All results below come from a machine-learned surrogate that estimates what the named method would give; none is a calculation or measurement. Some random noise has been added.

For the segregation energy per dopant atom for Mo₃Si on Si(110) with the Au_i defect at the interface (remark: an idealized interface), the surrogate r2SCAN value is -2.4 eV.
Here the work of separation (relaxed, with the impurity staying on whichever surface gives the lower energy) for Sn(100) deposited over 5.7 atoms/nm² of oxygen on TiSi(001) (FeB type) (remark: this method has passed no lab check, and failed one on pairs that react) is given by surrogate r²SCAN+rVV10 as 1.0 J m-2.
Property: binding energy (positive if they attract) (between neutral defects); system: Ba on Zn's site next to Fe on Zn's site in zinc-blende ZnS (F-43m); surrogate HSE06 value: 1.00 eV.
When Te on C's site next to interstitial Fe in 3C-SiC (F-43m) is treated with surrogate HSE06, the pair binding energy for neutral pair from neutral constituents (positive = bound) is 0.24 eV.
We consider the carbon–sulfur complex (C_Al–S_i) in θ-Al2O3, for which the surrogate HSE06 pairing energy for neutral pair from neutral constituents (positive means attraction) is about 4.39 eV.
Checked the surrogate r²SCAN+rVV10 work of adhesion (energy per area to part the interface into relaxed surfaces, leaving the impurity where the energy is lower) for Sb(0001) bonded to TaSi₂(101̄1) (C40 type) with 12.2 hydrogen atoms per square nanometre in between (remark: this method has passed no lab check, and failed one on pairs that react) and got about 0.3 J m-2.
In the case of the Zn_i–Nb_Ge pair in zincblende Si0.5Ge0.5 (an ordered alloy), the Eb (positive = bound) for neutral defects from surrogate HSE06 is 1.2 eV.
Estimated binding energy (positive if they attract) (between neutral defects) for substitutional molybdenum adjacent to a vanadium interstitial in elemental silicon (Si) (surrogate HSE06): about 2.5 eV.
Result for NiSi(111) (MnP type) covered first with 5.3e14 sulfur atoms per square centimetre and then with NiAl(110) (remark: not checked against measurements), surrogate r2SCAN level, relaxed interfacial work of separation: 0.8 J m-2.
For W on Ga's site next to interstitial Mn in wurtzite GaN (P63mc), the E_bind (positive if bound) for neutral defects expected from surrogate HSE06 is about 0.82 eV.
